ML-r2SCAN with HSE06 band edges predicts that a CaMg₂/Si(110) stack, with segregated Ir (remark: this method failed a lab check) has an n-type Schottky barrier of 0.56 eV.
ML-r2SCAN with HSE06 band edges predicts that a PdCu₃/ZnSe(001) stack (remark: this method failed a lab check) has an n-type Schottky barrier of 1.16 eV.
ML-r2SCAN with HSE06 band edges gives a LaPt₂/Ga₂AsP(001) stack (remark: this method failed a lab check) an n-type Schottky barrier of 0.88 eV.
ML-r2SCAN with HSE06 band edges predicts that a CaAu₅/6H-SiC(0001) stack (remark: this method failed a lab check) has an n-type Schottky barrier of 1.31 eV.
ML-r2SCAN with HSE06 band edges gives a TiPt₃/AlSb(110) stack (remark: this method failed a lab check) an n-type Schottky barrier of 1.01 eV.
ML-r2SCAN with HSE06 band edges gives a Pd₃Pb/O-terminated diamond(001) stack (remark: this method failed a lab check) an n-type Schottky barrier of 2.51 eV.
ML-r2SCAN with HSE06 band edges predicts that a Zr₃Si₂/c-BN(110) stack (remark: this method failed a lab check) has an n-type Schottky barrier of 2.94 eV.
ML-r2SCAN with HSE06 band edges predicts that an α-FeSi₂/α-Ga₂O₃(0001) stack (remark: this method failed a lab check) has an n-type Schottky barrier of 0.28 eV.
ML-r2SCAN with HSE06 band edges predicts that a NbIr/AlSb(110) stack (remark: this method failed a lab check) has an n-type Schottky barrier of 0.89 eV.
ML-r2SCAN with HSE06 band edges gives an ErPt₃/ZnO(0001) stack (remark: this method failed a lab check; 4f levels left out) an n-type Schottky barrier of -0.46 eV.
ML-r2SCAN with HSE06 band edges gives Ti2AlC on F-terminated diamond(001) (remark: this method failed a lab check) an n-type Schottky barrier of 1.05 eV.
ML-r2SCAN with HSE06 band edges predicts that a PdAs₂/Si(001) stack, with segregated O (remark: this method failed a lab check) has an n-type Schottky barrier of 0.61 eV.
ML-r2SCAN with HSE06 band edges gives a BaGe/AlGaN₂(10-10) stack (remark: this method failed a lab check) an n-type Schottky barrier of 1.71 eV.
ML-r2SCAN with HSE06 band edges predicts that a HfW₂/SiGe(001) stack (remark: this method failed a lab check) has an n-type Schottky barrier of 0.48 eV.
ML-r2SCAN with HSE06 band edges predicts that Nb6C5 on 6H-SiC(000-1) (remark: this method failed a lab check) has an n-type Schottky barrier of 0.29 eV.
ML-r2SCAN with HSE06 band edges predicts that Fe on AlGaN2(10-10) (remark: this method failed a lab check) has an n-type Schottky barrier of 1.93 eV.